Surrogate-model predictions

- P63mc CdSe(10-10) on F-43m CdS(111)A: estimated r2SCAN+rVV10 W_sep 0.67 J m⁻²
- TaO2(110) on top of BaMoO4(101): estimated r2SCAN+rVV10 (remark: this method failed a lab check: work of separation) W_sep 1.1 J m⁻²
- NbAs(001) on top of CoSi(100): estimated r2SCAN+rVV10 W_sep 4.15 J m⁻²
- Sb2Te(0001) on top of Co3O4(111): estimated r2SCAN+rVV10 (remark: this method failed a lab check: work of separation) W_sep 1.05 J m⁻²
- LiPb(10-11) on top of In(101): estimated r2SCAN+rVV10 W_sep 0.98 J m⁻²
- Fd-3m LaPt2(110) on P6/mmm ZrB2(0001): estimated r2SCAN+rVV10 W_sep 4.09 J m⁻²
- BaZnO2(01-12) on top of Cu2HgSiTe4(001): estimated r2SCAN+rVV10 W_sep 0.93 J m⁻²
- F-43m BN(100) on R-3m CuAlO2(01-12): estimated r2SCAN+rVV10 W_sep 1.4 J m⁻²
- Hf(0001) on top of Ta2Si(101): estimated r2SCAN+rVV10 W_sep 4.28 J m⁻²
- TaP(103) on top of CaZnF4(112): estimated r2SCAN+rVV10 (remark: this method failed a lab check: work of separation) W_sep 0.73 J m⁻²
- NbB(010) on top of IrO2(100): estimated r2SCAN+rVV10 W_sep 5.46 J m⁻²
- ErMg(100) on top of Sn(101): estimated r2SCAN+rVV10 W_sep 2.53 J m⁻²